Formula & Symmetry & Case & Theory & Formation energy E$_{f}$ [eV] \\
\hline
orthorhombic NbNiP & Pnma & neutral vacancy on the niobium sublattice, under niobium-rich conditions & ML-r²SCAN & 2.0 \\
orthorhombic NbO (niobium monoxide) & Fmmm & neutral vacancy on the oxygen sublattice, under oxygen-rich conditions & ML-r²SCAN & 5.3 \\
tetragonal LaSi$_{14}$Sn$_{7}$Ge$_{14}$B & P$\bar{4}$ & neutral vacancy on the silicon sublattice, under silicon-rich conditions & ML-r²SCAN & 1.7 \\
rhombohedral Hf$_{2}$V$_{5}$Ni$_{3}$ & R$\bar{3}$m & neutral vacancy on the nickel sublattice, under nickel-rich conditions & ML-r²SCAN & 2.4 \\
monoclinic Ba$_{2}$Sr$_{3}$Pd$_{2}$ & C2/m & neutral vacancy on the barium sublattice, under barium-rich conditions & ML-r²SCAN & 1.4 \\
orthorhombic Ta$_{4}$Cu$_{2}$MoO$_{13}$ & Pbcn & neutral vacancy on the oxygen sublattice, under oxygen-rich conditions & ML-r²SCAN & 4.9 \\
Ti2O & P-3m1 & neutral O vacancy, O-rich & ML-r²SCAN & 5.9 \\
triclinic Fe$_{5}$Si$_{2}$Ge$_{3}$ & P1 & neutral vacancy on the iron sublattice, under iron-rich conditions & ML-r²SCAN & 0.6 \\
rhombohedral Ba$_{5}$Ru$_{3}$H$_{16}$ & R3m & neutral vacancy on the ruthenium sublattice, under ruthenium-rich conditions & ML-r²SCAN & 0.8 \\
orthorhombic Mg$_{3}$Ir$_{5}$B$_{2}$ & Pbam & neutral vacancy on the magnesium sublattice, under magnesium-rich conditions & ML-r²SCAN & 3.2 \\
hexagonal FeN (iron mononitride) & P$\bar{6}$m2 & neutral vacancy on the nitrogen sublattice, under nitrogen-rich conditions & ML-r²SCAN & 0.6 \\
tetragonal CaSiN$_{2}$ (calcium silicon nitride) & I$\bar{4}$2d & neutral vacancy on the nitrogen sublattice, under nitrogen-rich conditions & ML-r²SCAN & 5.1 \\
orthorhombic CaY$_{2}$S$_{4}$ & Pnma & neutral vacancy on the sulfur sublattice, under sulfur-rich conditions & ML-r²SCAN & 4.6 \\
orthorhombic RbGe$_{3}$P$_{3}$ & Pmc2$_{1}$ & neutral vacancy on the germanium sublattice, under germanium-rich conditions & ML-r²SCAN+rVV10 & 1.8 \\
orthorhombic V$_{2}$Te$_{2}$Mo$_{2}$Rh$_{3}$ & Cmmm & neutral vacancy on the molybdenum sublattice, under molybdenum-rich conditions & ML-r²SCAN & 1.7 \\
monoclinic Ti$_{5}$S$_{7}$ & C2/m & neutral vacancy on the titanium sublattice, under titanium-rich conditions & ML-r²SCAN+rVV10 & 2.3 \\
trigonal Ra$_{4}$AgAsAu$_{3}$ & P$\bar{3}$m1 & neutral vacancy on the gold sublattice, under gold-rich conditions & ML-r²SCAN & 1.1 \\
tetragonal CdZnTe$_{2}$ & I$\bar{4}$2d & neutral vacancy on the cadmium sublattice, under cadmium-rich conditions & ML-r²SCAN+rVV10 & 2.7 \\
monoclinic Co$_{3}$Ge$_{4}$ & C2/m & neutral vacancy on the germanium sublattice, under germanium-rich conditions & ML-r²SCAN & 1.6 \\
Lu2Ge2O7 & P43212 & neutral O vacancy, O-rich & ML-r²SCAN & 3.7 \\
rhombohedral LiTiO$_{2}$ & R3 & neutral vacancy on the oxygen sublattice, under oxygen-rich conditions & ML-r²SCAN & 6.4 \\
tetragonal La$_{4}$ScN$_{5}$ & I4 & neutral vacancy on the nitrogen sublattice, under nitrogen-rich conditions & ML-r²SCAN & 1.9 \\
orthorhombic Zr$_{2}$V$_{7}$N$_{14}$ & C222$_{1}$ & neutral vacancy on the nitrogen sublattice, under nitrogen-rich conditions & ML-GGA-PBEsol & -0.1 \\
triclinic Ti$_{3}$SnO$_{8}$ & P$\bar{1}$ & neutral vacancy on the oxygen sublattice, under oxygen-rich conditions & ML-r²SCAN & 3.9 \\